ML estimates for real and hypothetical materials (not first-principles results):

We ran ML-r²SCAN on RhSi [Pm-3m] and found that its real part ε_1 of the complex permittivity for 633 nm light is 1.1.
We ran ML-r²SCAN on PtAu3In2 [Cmc2_1, #36] and found that its real part ε_1 of the complex permittivity for 633 nm light is -13.0.
We ran ML-r²SCAN on Ta9MnCoS6 [P-62m, #189] and found that its real part ε_1 of the complex permittivity for 633 nm light is 4.9.
When Hf2NiLi3 [P2] is calculated with ML-r²SCAN, the real part ε_1 of the complex permittivity for 633 nm light is -1.9.
When Ba4Ga3Ti [Pmm2, #25] is calculated with ML-r²SCAN, the real part ε_1 of the complex permittivity for 633 nm light is 2.8.
We ran ML-r²SCAN on Mn3Ni [Pm-3m, #221] and found that its real part ε_1 of the complex permittivity for 633 nm light is 7.7.
We ran ML-r²SCAN on SrLa2AuCo [P4/mmm, #123] and found that its real part ε_1 of the complex permittivity for 633 nm light is -4.2.
When In15Ga24B16Sb5 [P3m1, #156] is calculated with ML-r²SCAN, the real part ε_1 of the complex permittivity for 633 nm light is -11.7.
When NiTiIn4 [I4/mcm, #140] is calculated with ML-r²SCAN, the real part ε_1 of the complex permittivity for 633 nm light is 1.0.
When Sc6In3Ga [P2_1/m, #11] is calculated with ML-r²SCAN, the real part ε_1 of the complex permittivity for 633 nm light is -0.5.
We ran ML-r²SCAN on MgTi4Cu [P4/mmm, #123] and found that its real part ε_1 of the complex permittivity for 633 nm light is -4.3.
We ran ML-r²SCAN on BaIrGa2Sc [P4/mmm, #123] and found that its real part ε_1 of the complex permittivity for 633 nm light is 11.9.